Compound & Space group & System & Functional & Ionization potential (IP) [eV] \\
\hline
monoclinic Lu$_2$O$_5$Sr$_2$ & C2/m & (20$\bar{1}$)-oriented surface, from the bulk band edges & ML-hybrid DFT (HSE06) & 5.6 \\
trigonal FeLaN$_2$ & P3$_1$21 & (01$\bar{1}$2)-oriented surface, from the bulk band edges & ML-DFT (r2SCAN) & 4.1 \\
monoclinic GdO$_4$Rb$_2$Sc & P2/c & (11$\bar{1}$)-oriented surface, from the bulk band edges & ML-hybrid DFT (HSE06) & 4.3 \\
orthorhombic CdO$_5$Se$_2$ & Pbcn & (001)-oriented surface, from the bulk band edges & ML-hybrid DFT (HSE06) & 6.8 \\
monoclinic CsFO$_2$S & P2$_1$/m & (100)-oriented surface, from the bulk band edges & ML-DFT (r2SCAN) & 6.2 \\
monoclinic F$_5$InNi & C2/c & (010)-oriented surface, from the bulk band edges & ML-hybrid DFT (HSE06) & 9.5 \\
ZnNiF6 & P-1 & (-112) surface, from the bulk band edges & ML-DFT (r2SCAN) & 10.0 \\
monoclinic C$_6$H$_6$N$_2$OS$_2$ & P2$_1$ & (102)-oriented surface, from the bulk band edges & ML-DFT (r2SCAN) & 5.5 \\
CaSiB2O2 & I-42d & (110) surface, from the bulk band edges & ML-hybrid DFT (HSE06) & 4.2 \\
tetragonal GeMnO$_4$Zn & P4$_3$22 & (103)-oriented surface, from the bulk band edges & ML-hybrid DFT (HSE06) & 6.0 \\
cubic S$_4$TiV$_2$ & Fd$\bar{3}$m & (111)-oriented surface, from the bulk band edges & ML-hybrid DFT (HSE06) & 4.7 \\
orthorhombic Ca$_3$Mn$_2$O$_7$ & Cmc2$_1$ & (100)-oriented surface, from the bulk band edges & ML-r2SCAN+U & 4.4 \\